Estimates for ideal, clean interfaces

Formula, Functional, Remark, W_sep [J m⁻²]
TiB2(0001) deposited on PtTe2(0001), ML-r²SCAN+rVV10, -, 2.6
LiPd(0001) deposited on PrCuS2(001), ML-r²SCAN+rVV10, this method failed a lab check: work of separation, 1.49
Ru2Si(001) deposited on NbAs(101), ML-r²SCAN+rVV10, -, 3.76
R-3m Ti8C5(0001) on Pm-3m ErMg(111), ML-r²SCAN+rVV10, -, 3.2